Within ML-DFT-r2SCAN, the (001) surface of LaZrNi₆ in P4/nmm is found to have a work function of 2.57 eV.

the interface between ZrGe and In₂AsP(110) was studied in ML-DFT-r2SCAN, where its interface energy equals 0.42 J/m².

Migration of the Cd vacancy in CdIn₄As₄Se in R3m (ion charge: 2, path: the easiest) was studied in ML-r2SCAN on a learned potential's paths, where its migration barrier equals 1.26 eV.

Within ML-r2SCAN with HSE06 band edges, substitutional Zr on the Y site (Zr_Y) in YN (yttrium nitride) in Fm-3m (at the defect's most favorable μ limit) (remark: further charges may be stable) is found to have a formation energy with Fermi level in mid gap of -0.93 eV.

a GdTaO₄(001) (P2/c)/BiVO₄(11-1) (C2/c) junction was studied in ML-r2SCAN+rVV10 with HSE06 band edges (remark: 4f levels left out), where its valence offset (film less substrate) equals -1.11 eV.

CoPdPt₁₄ in Ccc2 was studied in ML-DFT-r2SCAN, where its shear modulus equals 70 GPa.

SrAl₄O₇ (strontium dialuminate) in Pmn2₁ was studied in ML-r2SCAN+rVV10, averaged at 300 K, where its mean hole mass equals 6.0 mₑ.

Te₀.₇₉Ge₀.₁₆Sb₀.₀₅ glass was studied in an ML model of a learned potential, where its density equals 5.54 g/cm³.

a film of crystalline NbWC₂ on amorphous HfSiO₄ was studied in ML-DFT-r2SCAN (remark: a learned potential made the glass; this method failed a lab check), where its effective work function equals 4.45 eV.

A dilute Hf impurity in Al (aluminum) was studied in ML-DFT-r2SCAN, where its heat of solution from its element equals -1.09 eV.

Within ML-r2SCAN+rVV10, Ba₃SbP in Cmmm is found to have an electron effective mass of 0.41 electron masses.

Within ML-DFT-r2SCAN, the (110) surface of Cd27TeS26 in F-43m is found to have an ionization energy of 6.12 eV.